1. KBaScSiO5 in P63/mmc: ML-r2SCAN and HSE06 electronic part of the relative permittivity (εel) 3.11
2. CsNb in P63/mmc, (21-30) surface: ML-DFT (r2SCAN) work function Φ 1.93 eV
3. Ta2Co/diamond(111) stack: ML-DFT (r2SCAN) energy per unit interface area 3.15 J m⁻²
4. K3NaAg4S4 (potassium sodium silver sulfide) in P-1, Na interstitial (Na_{i}): ML-hybrid DFT (HSE06) (remark: further charges may be stable) (+/0) level relative to the valence band maximum 1.80 eV
5. BaPb(PO4)2 in C2/c, (20-1) surface, from the bulk band edges: ML-DFT (r2SCAN) ionization potential (IP) 7.90 eV
6. Lu3RuSe7 (lutetium ruthenium selenide) in Amm2: ML-DFT (r2SCAN) (remark: without LO-TO splitting) top zone-centre optical mode 252 cm⁻¹
7. CsHf3N4 (cesium hafnium nitride) in R-3m: ML-DFT (r2SCAN) predicted VBM–CBM gap 0.00 eV
8. Ba3NdCu2H2BrO7 in P-3: ML-hybrid DFT (HSE06) electronic part of the relative permittivity (εel) 3.75
9. Ca4Nb2O9 in P-3c1: ML-DFT (r2SCAN) directionally averaged lattice thermal conductivity κl at 300 K for a monoisotopic composition (Peierls–Boltzmann equation, r2SCAN) 4.6 W/m-K
10. CsMgP in I4/mmm: ML-hybrid DFT (HSE06) predicted VBM–CBM gap 1.84 eV
11. BaTe2P2 in P42mc, Ba and Te on each other's sites, charge: 0: ML-DFT (r2SCAN) site-exchange energy for two neighboring atoms 2.61 eV
12. KTh2Ga2Ge2N2 in P-3m1: ML-DFT (r2SCAN) electron-phonon resistivity at 300 K 59 micro-ohm cm